Estimates, from a fitted model

Table. ML-estimated formation enthalpy [eV/atom].
MnZnF₄: -2.79
FeSiPr: -0.58
GdIO: -2.96
Al₀.₈Y₀.₂N: -1.64
CaP₆: -0.40
TbGeBr₇: -1.31
Ba₃Sn₂Pd₃Cl₂₂: -1.51
Dy₅As₃: -1.35